Estimated by a model fitted to DFT

Substitutional Cl on the Ge sublattice next to Te at a Ge site in diamond-cubic Ge (Fd-3m) was studied in estimated HSE06, where its binding energy (positive if they attract) (Cl_Ge(-1) + Te_Ge(+2) + 2 e⁻ → Cl_Ge–Te_Ge(-1)) equals 1.97 eV. A pair made of a substitutional vanadium impurity at the C site and a substitutional In impurity at the C site in 4H-silicon carbide was studied in ML-estimated hybrid DFT (HSE06), where its binding energy (positive if they attract) (between neutral defects) equals 1.35 eV. Within estimated HSE06, a complex of Na substituting for La and substitutional Ti on the Al site at nearest-neighbour separation in rhombohedral LaAlO3 is found to have a pair binding energy at total charge +1 of 0.21 eV. Al on Zn's site next to interstitial Na in wurtzite ZnO was studied in ML-estimated HSE06, where its binding energy (positive if they attract) (Al_Zn(+1) + Na_i(+1) → Al_Zn–Na_i(+2)) equals -0.55 eV. Within ML-estimated HSE06, a complex of a single Na atom replacing Al and an extra O atom between lattice sites at nearest-neighbour separation in zinc-blende AlAs is found to have a binding energy (positive if they attract) (Na_Al(0) + O_i(0) → Na_Al–O_i(0)) of 0.67 eV. Within estimated HSE06, a complex of fluorine substituting for carbon and nitrogen replacing a carbon atom in diamond is found to have a pair binding energy at total charge 0 of 4.98 eV. Within estimated HSE06, a single W atom replacing In directly beside a single Ti atom replacing In in crystalline InGaZnO4, with Ga and Zn ordered in rows is found to have a binding energy (positive if they attract) (Ti_In(+1) + W_In(+1) → Ti_In–W_In(+2)) of -0.22 eV. Within estimated HSE06, a vacant Si site paired with Be on the Si sublattice at nearest-neighbour distance in alpha-quartz SiO2 (P3221) is found to have a complex binding energy, Be_Si(-1) + v_Si(0) → Be_Si–v_Si(-1) of 1.82 eV. A complex of a C_Y substitution and a V_O vacancy in bixbyite Y2O3 was studied in surrogate HSE06, where its neutral complex dissociation energy equals 2.25 eV. Fe in place of one Ga atom next to substitutional Ti on the Ga sublattice in ZB GaAs was studied in ML-predicted HSE06, where its binding energy (positive if they attract) (between neutral defects) equals 0.57 eV. Within ML-predicted HSE06, the nearest-neighbour configuration of P substituting for O and the Ca-on-Hf substitution in monoclinic HfO2 is found to have a binding energy of the pair in charge state +1 of 2.23 eV. Within estimated HSE06, a Mn_Al substitution paired with N at an O site in α-Al2O3 is found to have an energy lowering upon pairing, Mn_Al(-1) + N_O(-1) → Mn_Al–N_O(-2) of -0.65 eV. One Fe atom in place of a host In atom as a nearest neighbour of Ba occupying one In site in cubic In2O3 was studied in ML-predicted HSE06, where its binding energy (positive if they attract) (Fermi level at the conduction band's bottom) equals 0.1 eV. The nearest-neighbour pair of C occupying one O site and the Na-on-Zr substitution in HfZrO4 (Pc) (an ordered alloy) was studied in estimated HSE06, where its binding energy of the +5 complex equals 3.08 eV. The nearest-neighbour configuration of the Sr_Zr substitutional defect and the S_O substitutional defect in monoclinic ZrO2 (P21/c) was studied in ML-HSE06, where its pair binding energy at total charge +4 equals 2.93 eV. Within ML-estimated HSE06, a F interstitial paired with interstitial O in zinc-blende CdTe is found to have a binding energy (positive if they attract) (F_i(+1) + O_i(0) → F_i–O_i(+1)) of 0.38 eV. The K interstitial and Na occupying one B site on neighbouring sites in zinc-blende BN was studied in ML-estimated HSE06, where its binding energy of the complex formed via Na_B(-2) + K_i(+1) → Na_B–K_i(-1) equals 2.23 eV. Within ML-HSE06, a nearest-neighbor pair of interstitial Na and an Y_La substitution in hexagonal La2O3 is found to have a E_B (neutral) of 0.32 eV. Cl substituting for N next to Mn replacing a Ga atom in wurtzite GaN was studied in ML-predicted HSE06, where its binding energy (positive if they attract) (Cl_N(+2) + Mn_Ga(0) → Cl_N–Mn_Ga(+2)) equals 0.59 eV. Substitutional Mg on the Zr site as a nearest neighbour of the C_Zr substitutional defect in zircon (ZrSiO4) was studied in ML-HSE06, where its energy lowering upon pairing, C_Zr(0) + Mg_Zr(0) → C_Zr–Mg_Zr(0) equals 1.3 eV. Within ML-HSE06, the B_Ga-Zn_In complex in In0.5Ga0.5As, with In and Ga in alternate (001) planes (the real alloy is mostly random) is found to have a neutral binding energy of -0.06 eV. Sb at a site normally held by Sn with substitutional La on the Sn site as its nearest neighbour in rutile SnO2 was studied in surrogate HSE06, where its binding energy (positive if they attract) (Fermi level at mid-gap) equals 0.56 eV. Substitutional Mn on the Al sublattice beside Cl at a N site in w-AlN was studied in surrogate HSE06, where its E_B (neutral) equals 3.99 eV. Within surrogate HSE06, the Nb_Si-Te_Si pair in silicon is found to have a binding energy of the +3 complex of -0.36 eV.